Machine-learning estimates for real and hypothetical materials (not calculations):

the Ba2ZrS4 (001)/CaMnO3 (010) interface was studied in ML-r²SCAN+rVV10 with HSE06 band edges, where its valence-band edge of Ba2ZrS4 above that of CaMnO3 equals 1.16 eV.
Within ML-DFT (r2SCAN), AlV4Co6PdPt4 (P3m1) is found to have a shear modulus of 90 GPa.